Approximate values: calculated results with some random noise added.

Method: approximate HSE06; property: metastable E_CBM - E(0/+); structure: the P_Si–N_C center in 4H-silicon carbide; value: about 1.1 eV.
With exchange and correlation described by approximate r2SCAN, the energy barrier for migration within the (0 0 1) plane for Cᵢ diffusion in hexagonal lanthanum oxide (q = +4) (remark: The lowest form's or the saddle's largest moves, in the smaller cell and then in HSE06, add up to over 0.8 Å, so HSE06's value is less sure) is 1.61 eV.
For a system consisting of the Si_La–Si_La center in hexagonal lanthanum oxide (P-3m1), the approximate HSE06 complex binding energy (neutral defects, positive if bound) is 0.1 eV.
According to approximate HSE06 + SOC, the hole barrier from Hg₀.₃₁₂₅Zn₀.₆₈₇₅S₀.₆₂₅Se₀.₃₇₅ into ZnSe₀.₈₇₅Te₀.₁₂₅ for the Hg₀.₃₁₂₅Zn₀.₆₈₇₅S₀.₆₂₅Se₀.₃₇₅–ZnSe₀.₈₇₅Te₀.₁₂₅ heterointerface grown on GaAs(001) equals about -0.3 eV.
The approximate HSE06 E(2-/-) - E_VBM for Ge on Si's site next to a vacancy of Si in alpha-quartz SiO2 (P3221) (remark: Ge_Si–v_Si(-1) may not be converged; Ge_Si–v_Si(-2) can rearrange into a lower defect; Ge_Si–v_Si(-2) may not be converged; Ge_Si–v_Si can rearrange into a lower defect) is about 4.90 eV.
Estimated shift in band alignment of In₀.₅Ga₀.₅As with respect to InP for scandium substituted for gallium or indium at the interface between In₀.₅Ga₀.₅As and the InP(001) substrate (at a coverage of 0.72 × 10¹⁴ atoms cm⁻²) (approximate r2SCAN): -0.04 eV.
